Surrogate-model predictions

ML-r2SCAN+rVV10 predicts that the NbGa3(101) (I4/mmm)/PtS(112) (P42/mmc) interface (remark: this method failed a lab check: work of separation) has a W_sep of 2.53 J/m^2. ML-r2SCAN+rVV10 predicts that the TiS3(001) (P21/m)/HfO2(10-1) (P21/c) interface has a W_sep of 0.5 J/m^2. ML-r2SCAN+rVV10 predicts that Sr(001) on NaTaO3(010) (orthorhombic perovskite structure) (remark: this method failed a lab check: a work of adhesion's change between two substrates) has a W_sep of 0.96 J/m^2. ML-r2SCAN+rVV10 gives P63mc Ru7B3(10-10) on R-3c Ga2O3(10-11) (remark: this method failed a lab check: work of separation) a W_sep of 2.39 J/m^2.